Estimated by a model fitted to DFT

With estimated r2SCAN+rVV10, we obtain for a CuPd(110) coating on β-YF3-structured YF3(111) (remark: this method failed a lab check: a work of adhesion's change between two substrates) an interfacial cleavage energy of 0.59 J m⁻². With estimated r2SCAN+rVV10, we obtain for the rhombohedral YOF(0001)/cubic SrSe(100) interface a work of separation (WoS) of 0.32 J m⁻². With estimated r2SCAN+rVV10, we obtain for the cubic Ir(100)/orthorhombic BaPd(010) interface a work of separation (WoS) of 2.56 J m⁻². With estimated r2SCAN+rVV10, we obtain for the orthorhombic ZrPtGe(001)/hexagonal YCu5(0001) interface a work of separation (WoS) of 3.33 J m⁻². Calculations on the perovskite Ti3AlN(111)/cubic C(111) interface with estimated r2SCAN+rVV10 (remark: this method failed a lab check: work of separation) yield a work of separation (WoS) of 6.21 J m⁻². With estimated r2SCAN+rVV10, we obtain for the cubic RhSi(100)/cubic PrN(100) interface (remark: this method failed a lab check: work of separation) a work of separation (WoS) of 1.74 J m⁻². Calculations on Fd-3m LiZn(110) on P4132 Nb3Al2C(110) with estimated r2SCAN+rVV10 yield a work of separation (WoS) of 2.73 J m⁻². Calculations on the α-V3S(110)/rhombohedral AgInO2(01-12) interface with estimated r2SCAN+rVV10 (remark: this method failed a lab check: work of separation) yield a work of separation (WoS) of 2.12 J m⁻². Calculations on the rock-salt KH(110)/rhombohedral CaCN2(11-20) interface with estimated r2SCAN+rVV10 yield a work of separation (WoS) of 0.87 J m⁻². Calculations on R3c BiFeO3(11-20) on Pnma LaGaO3(100) with estimated r2SCAN+rVV10 yield a work of separation (WoS) of 2.9 J m⁻². Calculations on Pbam Y4C5(010) on P63/mmc WS2(0001) with estimated r2SCAN+rVV10 (remark: this method failed a lab check: work of separation) yield a work of separation (WoS) of 1.03 J m⁻². Calculations on the bcc Mo(110)/cubic NbRuSb(110) interface with estimated r2SCAN+rVV10 (remark: this method failed a lab check: work of separation) yield a work of separation (WoS) of 4.55 J m⁻². Calculations on a Sb(0001) coating on Ga-terminated 211 MAX-structured Ti2GaC(0001) with estimated r2SCAN+rVV10 (remark: this method has passed no lab check, and failed one on pairs that react) yield an interfacial cleavage energy of 0.77 J m⁻². Calculations on the thortveitite-type Lu2Si2O7(110)/tetragonal CuGaSe2(101) interface with estimated r2SCAN+rVV10 yield a work of separation (WoS) of 0.48 J m⁻². Calculations on the monoclinic InTaO4(010)/orthorhombic antiperovskite Sr3SiO(010) interface with estimated r2SCAN+rVV10 yield a work of separation (WoS) of 1.58 J m⁻². Calculations on the bcc Nb(100)/L21 Co2FeSi(110) interface with estimated r2SCAN+rVV10 yield a work of separation (WoS) of 4.51 J m⁻². Calculations on the cubic RhSi(111)/cubic Xe(111) interface with estimated r2SCAN+rVV10 (remark: this method failed a lab check: work of separation) yield a work of separation (WoS) of 0.3 J m⁻². With estimated r2SCAN+rVV10, we obtain for the orthorhombic ScGe(111)/hexagonal V2AlC(0001) interface a work of separation (WoS) of 3.7 J m⁻². With estimated r2SCAN+rVV10, we obtain for the A15 Nb3Te(100)/hexagonal ZrB2(11-20) interface a work of separation (WoS) of 4.53 J m⁻². Calculations on the cubic SrPd2(111)/cubic Si(110) interface with estimated r2SCAN+rVV10 (remark: this method failed a lab check: work of separation) yield a work of separation (WoS) of 2.29 J m⁻². Calculations on the antifluorite Ir2P(100)/tetragonal ZnGeP2(100) interface with estimated r2SCAN+rVV10 (remark: this method failed a lab check: work of separation) yield a work of separation (WoS) of 3.65 J m⁻². With estimated r2SCAN+rVV10, we obtain for Pm-3m ThRh3(100) on Fm-3m Co2MnSn(110) a work of separation (WoS) of 4.32 J m⁻². With estimated r2SCAN+rVV10, we obtain for Fd-3m NdPt2(100) on Fm-3m Ir(110) a work of separation (WoS) of 4.46 J m⁻². With estimated r2SCAN+rVV10, we obtain for the α-B6O(10-11)/tetragonal NaMgAs(001) interface a work of separation (WoS) of 0.85 J m⁻².